Estimated by a model fitted to DFT

## diamond-cubic Ge, Cr interstitial beside Bi in place of one Ge atom
ML-HSE06 results
complex binding energy, Bi_Ge(+1) + Cr_i(0) → Bi_Ge–Cr_i(+1): 0.21 eV

## B3 AlAs, vacancy on the As sublattice in the first coordination shell of interstitial K
ML-predicted HSE06 results
binding energy with pair and constituents neutral: 1.97 eV